Estimates for ideal, clean interfaces

Fm-3m Li2Se(111) with a Fd-3m ZrW2(100) overlayer
functional: ML-estimated r2SCAN+rVV10
remark: this method failed a lab check: work of separation
work of separation: 1.5 J/m²

Pm-3m CoAl(110) with a Pm-3m LaPb3(110) overlayer
functional: ML-estimated r2SCAN+rVV10
work of separation: 2 J/m²

I-4 Cu2ZnSnS4(100) with a Fd-3m ZrMo2(100) overlayer
functional: ML-estimated r2SCAN+rVV10
remark: this method failed a lab check: work of separation
work of separation: 3.8 J/m²

P3221 SiO2(01-11) with a Pm-3m MgAg(110) overlayer
functional: ML-estimated r2SCAN+rVV10
remark: this method failed a lab check: work of separation
work of separation: 1.7 J/m²

I-42d CaGeN2(100) with a Pnma Pt2Ge3(001) overlayer
functional: ML-estimated r2SCAN+rVV10
remark: this method failed a lab check: work of separation
work of separation: 2.1 J/m²

P-3m1 SrZn2As2(10-11) with a R-3m PtCoO2(11-20) overlayer
functional: ML-estimated r2SCAN+rVV10
remark: this method failed a lab check: work of separation
work of separation: 1.6 J/m²

P4/mmm NbRu(111) on Fd-3m Pd13Te3(111)
functional: ML-estimated r2SCAN+rVV10
work of separation: 4.7 J/m²

P63/mmc BN(0001) with a P4/mmm FeNi(100) overlayer
functional: ML-estimated r2SCAN+rVV10
remark: this method failed a lab check: work of separation
work of separation: 0.4 J/m²